Surrogate-model predictions

Fm-3m Rb2Se(110) grown on Pnma LaInO3(100); ML-predicted r2SCAN+rVV10; work of separation: 0.87 J m-2
Pa-3 PdAs2(110) grown on F-43m GaSb(110); ML-predicted r2SCAN+rVV10 (remark: this method failed a lab check: work of separation); work of separation: 1.27 J m-2
P2_1/c Co2Al9(001) grown on P4_2/mnm IrO2(110); ML-predicted r2SCAN+rVV10; work of separation: 4 J m-2
Pm-3m LuMg(100) grown on Pm-3m RbCaF3(110); ML-predicted r2SCAN+rVV10 (remark: this method failed a lab check: work of separation); work of separation: 1.23 J m-2
P2_1/m Pt6Si5(001) grown on Im-3m Fe(110); ML-predicted r2SCAN+rVV10; work of separation: 4.4 J m-2
I4_1/amd YSi2(103) grown on P6_3/mmc Mo2GaC(0001); ML-predicted r2SCAN+rVV10; work of separation: 3.99 J m-2
Fd-3m LaPt2(110) grown on P2_1/c LaTaO4(001); ML-predicted r2SCAN+rVV10 (remark: this method failed a lab check: work of separation); work of separation: 1.67 J m-2
P-3m1 HfTe2(0001) grown on P6_3/mmc NiSb(10-11); ML-predicted r2SCAN+rVV10; work of separation: 0.91 J m-2
P6_3mc AlN(10-10) grown on Fd-3m La2Zr2O7(110); ML-predicted r2SCAN+rVV10; work of separation: 1.29 J m-2
P-4m2 CdZnTe2(112) [zincblende (110)] grown on F-43m AlSb(110); ML-predicted r2SCAN+rVV10; work of separation: 1.17 J m-2
R-3m RbHoS2(0001) grown on P-3m1 TiS2(0001); ML-predicted r2SCAN+rVV10; work of separation: 0.38 J m-2
P-62m Pd2Si(10-10) grown on Fm-3m RbBr(110); ML-predicted r2SCAN+rVV10 (remark: this method failed a lab check: work of separation); work of separation: 0.52 J m-2
Ce(001)/B-terminated ScB2(0001); ML-predicted r2SCAN+rVV10 (remark: this method has passed no lab check, and failed one on pairs that react); work of separation: 5.12 J m-2
P-3m1 Ta2C(0001) grown on P6_3mc GaN(0001)B; ML-predicted r2SCAN+rVV10 (remark: this method failed a lab check: work of separation); work of separation: 4.23 J m-2
Cu(111) on B-ended TiB2(0001) (aluminium diboride structure); ML-predicted r2SCAN+rVV10 (remark: this method has passed no lab check, and failed one on pairs that react); work of separation: 4.1 J m-2
I4/mcm CoSn2(100) on Pm-3m LaZn(110); ML-predicted r2SCAN+rVV10; work of separation: 1.89 J m-2